1. Y₁₁Zn₄Fe₃Ag₂ (Pc, monoclinic): ML-r²SCAN bulk modulus 58 GPa
2. cubic InAs(110) with a tetragonal AlGaAs₂(001) [zincblende (100)] overlayer, coincidence cell 2: ML-r2SCAN+rVV10 with HSE06 band edges valence offset (film less substrate) -0.03 eV
3. Ag2BeSiSe4 (Pc), (010) surface: ML-r²SCAN ionization energy 5.93 eV
4. Ni3Si on AlAs(001): ML-r2SCAN with HSE06 band edges (remark: this method failed a lab check) electron barrier 0.90 eV
5. MgSiAsP (Cc, monoclinic), substitutional S on the P site: ML-r2SCAN with HSE06 band edges (remark: further charges may be stable) transition level above valence band (0/-1) 1.76 eV
6. zinc-blende BN(110) deposited on hexagonal CuScO₂(101̄0): ML-r2SCAN+rVV10 (remark: this method failed a lab check) work of separation 1.10 J/m²
7. SrBiTiO₃F₃ (Pc, monoclinic): ML-r2SCAN+rVV10 hole mass 2.80 m_e
8. InHfS₂ (P3m1, trigonal): ML-r2SCAN+rVV10 formation energy -1.29 eV per atom